# Neural-network predictions for possibly hypothetical materials

TlPaSiO5 (C2/c), Si-site vacancy (V_{Si}) / ML-r2SCAN with HSE06 band edges (remark: further charges may be stable) / ε(-/0) − E_v: 1.33 eV
Ge3Ir2S3 (R-3), Sr replacing S (Sr_{S}) / ML-HSE06 (remark: further charges may be stable) / ε(-/0) − E_v: 0.43 eV
SrHfF6 (Cmme), native F interstitial (F_{i}) / ML-HSE06 (remark: further charges may be stable) / ε(-/0) − E_v: 2.17 eV
ZnCd3In4S10 (P-1), Cl on S's site / ML-HSE06 (remark: further charges may be stable) / ε(-/0) − E_v: 2.32 eV
C2TeS6 (R3), F on S's site / ML-HSE06 (remark: further charges may be stable) / ε(-/0) − E_v: 1.12 eV
double perovskite Sr2DyNbO6, Mg replacing Dy (Mg_{Dy}) / ML-r2SCAN with HSE06 band edges (remark: further charges may be stable; 4f levels left out) / ε(-/0) − E_v: 1.07 eV
C8H7KO2S (P2_1/c), H-on-K antisite defect (H_{K}) / ML-r2SCAN with HSE06 band edges (remark: further charges may be stable) / ε(-/0) − E_v: 3.22 eV
ordered GaAs0.25P0.75 (P-43m), N replacing As (N_{As}) / ML-r2SCAN with HSE06 band edges (remark: further charges may be stable) / ε(-/0) − E_v: 1.87 eV